crystal & symmetry & system & method & remark & result \\
\hline
amorphous barium aluminum oxynitride (Ba$_{0.63}$Al$_{0.37}$O$_{0.721}$N$_{0.309}$) & - & - & ML-r2SCAN+rVV10 & a learned potential made the glass & density ρ 4.89 g cm⁻³ \\
Ce$_6$YBi$_3$S$_2$ & Immm & - & ML-HSE06 with spin-orbit coupling & - & predicted VBM–CBM gap 0.00 eV \\
(11$\bar{2}$)-oriented Pt$_{12}$Cu$_8$Be surface & C2/m & - & ML-DFT (LDA) & - & surface energy per unit area 1.96 J m-2 \\
CaNd2Mn2O7 & I4/mmm & neutral Ca vacancy, Ca-rich & ML-r2SCAN+U & - & E$_{form}$ 5.20 eV \\
Ba6TeS5 & C2/m & interstitial Te & ML-DFT-HSE06 & further charges may be stable & (+/0) charge transition level above the VBM 0.55 eV \\
amorphous Ta53Nb26Al21 oxynitride with 28% N & - & - & ML-DFT-r2SCAN & a learned potential made the glass & static relative permittivity 20.9 \\
monoclinic Ca$_3$V$_2$O$_8$(100) on an orthorhombic Na$_2$S$_5$(110) substrate & - & - & ML-r2SCAN+rVV10 with HSE06 band edges & - & valence band discontinuity ΔE$_v$ (positive if higher in Ca$_3$V$_2$O$_8$) -2.35 eV \\
C2H9N9O & P-1 & - & ML-r2SCAN, without spin-orbit coupling, over all directions & - & effective mass of electrons 9.0 m_e \\
Sm$_2$OI$_3$ & Amm2 & - & ML-r2SCAN+U and HSE06 & - & electronic part of the relative permittivity (ε$_{el}$) 5.11 \\
Cd$_2$FeNiRh$_2$O$_8$ & Imma & - & ML-r2SCAN+U & - & ΔH$_f$ -1.26 eV atom⁻¹ \\
C21H17AsO & C2/m & - & ML-r2SCAN+rVV10 & - & modulus of rigidity (G) 4.50 GPa \\
Eu3Dy2Si3 & P63/mcm & - & ML-DFT-PBEsol & - & ΔH$_f$ -0.57 eV atom⁻¹ \\
amorphous Ge41As22Te27Se10 & - & - & ML-r2SCAN with HSE06's shift & a learned potential made the glass; this method failed a lab check & predicted E$_g$ (Tauc) 0.49 eV \\
Dy$_2$Zr$_2$C$_3$ & Pa$\bar{3}$ & - & ML-DFT-r2SCAN & - & ω$_p$ 1.90 eV \\
(001)-oriented TaVO$_5$ surface & P4/nmm & from the bulk band edges & ML-DFT-HSE06 & - & E$_{vac}$ − E$_{VBM}$ 9.67 eV \\
Rb$_2$SrBeH$_6$ & Pmc2$_1$ & - & ML-DFT-r2SCAN & - & predicted VBM–CBM gap 3.85 eV \\
Ba$_4$Al$_6$O$_{12}$Se & I$\bar{4}$3m & - & ML-DFT-r2SCAN & without LO-TO splitting & top zone-centre optical mode 933 cm-1 \\
Ca2SeS & R-3m & neutral Se vacancy, Se-rich & ML-DFT-r2SCAN & - & E$_{form}$ 5.15 eV \\
Li6AlCl6F3 & C2, monoclinic & (100) surface plane & an ML model of the study of adsorption in HSE06+D4 (starting from r2SCAN+rVV10's structures) & - & HSE06-D4 adsorption energy of CO -0.24 eV \\
amorphous Sn30Si8Te22Se40 & - & - & an ML model of a learned potential & - & density ρ 5.03 g cm⁻³ \\
PbSb2O6 & C2/c & O vacancy & ML-DFT-HSE06 & further charges may be stable & (+/0) charge transition level above the VBM 1.73 eV \\
amorphous Se93Zr7 oxide & - & - & ML-r2SCAN+rVV10 & a learned potential made the glass & energy of formation from the elements -1.21 eV atom⁻¹ \\
CaNi$_2$O$_2$ & I4$_1$/amd & neutral Ni vacancy, under nickel-rich conditions & ML-DFT-r2SCAN & - & E$_{form}$ 0.03 eV \\
Ta$_5$Sb & Cmmm & - & ML-DFT-r2SCAN & - & ω$_p$ 3.74 eV \\
ThTi$_{12}$Ga$_3$Cu$_5$Pd$_{15}$ & P3m1 & - & ML-DFT-r2SCAN & - & bulk modulus B$_0$ 157 GPa \\
HfWO4 & Cmmm & neutral O vacancy, O-rich & ML-DFT-r2SCAN & - & E$_{form}$ 6.11 eV \\
β-(Al$_{0.375}$Ga$_{0.625}$)$_2$O$_3$/β-AlGaO$_3$ heterojunction, coherently strained to (010)-oriented β-Al$_{0.5}$In$_{0.25}$Ga$_{1.25}$O$_3$ & - & - & an ML model of a dielectric-dependent hybrid with spin–orbit coupling & this method failed a lab check & valence band discontinuity ΔE$_v$ (positive if higher in β-Al$_{0.75}$Ga$_{1.25}$O$_3$) 0.03 eV \\
β-Al$_2$O$_3$/β-(Al$_{0.625}$Ga$_{0.375}$)$_2$O$_3$ heterojunction, coherently strained to (010)-oriented β-Al$_{0.5}$Ga$_{1.5}$O$_3$ & - & - & an ML model of a dielectric-dependent hybrid with spin–orbit coupling & this method failed a lab check & conduction band discontinuity ΔE$_c$ (positive if higher in β-Al$_{1.25}$Ga$_{0.75}$O$_3$) -0.73 eV \\
orthorhombic Ca$_2$Si(100) contacted by cubic PdAs$_2$(110) & - & - & ML-r2SCAN+rVV10 with HSE06 band edges & this method failed a lab check & n-type Schottky barrier height 0.56 eV \\
cubic CdTe(110)/cubic Si(100), fit 2 & - & - & ML-r2SCAN+rVV10 & this method failed a lab check & work of separation 1.16 J m-2 \\
In$_{0.25}$Ga$_{0.75}$As$_{0.3125}$Sb$_{0.6875}$/InAlP (25% In) heterojunction, coherently strained to (001)-oriented In$_{0.0625}$Ga$_{0.9375}$Sb & - & - & ML-HSE06 with spin–orbit coupling & this method failed a lab check & valence band discontinuity ΔE$_v$ (positive if higher in In$_{0.25}$Ga$_{0.75}$As$_{0.3125}$Sb$_{0.6875}$) 0.80 eV \\
SrLa$_2$Mg$_4$Ga$_3$Au$_2$ & P$\bar{6}$2m & - & ML-PBEsol with spin–orbit coupling & - & intrinsic resistivity at 300 K 63 μΩ-cm \\